Estimated by a model fitted to DFT

* h-BN (space group P63/mmc), complex of the Mn_B substitutional defect and substitutional Sn on the B site at nearest-neighbour separation: ML-HSE06 binding energy of the complex formed via Mn_B(-1) + Sn_B(-1) → Mn_B–Sn_B(-2) -0.02 eV
* monoclinic HfO2, Fe substituting for Hf and the Si_Hf substitutional defect side by side: ML-HSE06 binding energy (positive if they attract) (Fe_Hf(-2) + Si_Hf(-1) → Fe_Hf–Si_Hf(-3)) 0.02 eV
* bulk 2H-WSe2, Ga on the W site next to a vacancy on the W site: estimated HSE06 neutral-state association energy 1.14 eV
* wurtzite AlN, Fe substituting for Al and the Sn-on-Al substitution side by side: estimated HSE06 defect-pair binding energy for Fe_Al(-1) + Sn_Al(-1) → Fe_Al–Sn_Al(-2) -0.11 eV